Compound; Space group; Method; Remark; Predicted min. direct gap [eV]
Bi3InTe6; Cmc21; ML-r²SCAN+rVV10; -; 0.73
Al5Sc6Y3O21; P63cm, No. 185; ML-HSE06; -; 5.26
Mn2RbCl5; Immm, No. 71; ML-HSE06; -; 5.05
Tc2TiBa3O9; P-3m1, No. 164; ML-HSE06; -; 2.55
NbScO4; P42/mmc, No. 131; ML-HSE06; -; 4.12
NiMgF6; P-1, No. 2; ML-HSE06; -; 3.76
C17H20AlPTe; P-1; ML-HSE06; -; 3.49
CdNp2SiSe4; Pmn21, No. 31; ML-HSE06; -; 1.42
V5Bi2AsW2O22; Pm; ML-r²SCAN+U; -; 1.77
In2Zn5S8; P2, No. 3; ML-r2SCAN; -; 2.06
Rb2Se; Fm-3m, No. 225; ML-HSE06; -; 2.84
MgZn2(AsO4)2; C2/c; ML-r²SCAN+U; -; 3.40
NbBiSr2O6; Imm2, No. 44; ML-HSE06; -; 3.77
USr2Na3Te6; C2/m, No. 12; ML-r²SCAN+rVV10; -; 0.97
ZrTmRbSe4; P21/c, No. 14; ML-r²SCAN+rVV10; 4f levels left out; 1.45
SnNi2O4; Fd-3m, No. 227; ML-r²SCAN+U; -; 1.54
YGaCl5; C2/c; ML-r²SCAN+rVV10; -; 3.20
C15H12AlF4Na3O; P-1, No. 2; ML-r²SCAN+rVV10; -; 3.22
MoAgF6; R-3, No. 148; ML-HSE06; -; 1.93
CoScPo; F-43m, No. 216; ML-HSE06; -; 1.51
C22H22CoN8O6S2; P-1, No. 2; ML-r²SCANh; -; 2.80
Tl2Zr2NaRbSe6; P-1, No. 2; ML-HSE06; -; 1.70
Bi2Y4O9; P-3m1, No. 164; ML-r2SCAN; -; 3.12
CrCo2GeO6; R3, No. 146; ML-r²SCAN+U; -; 2.80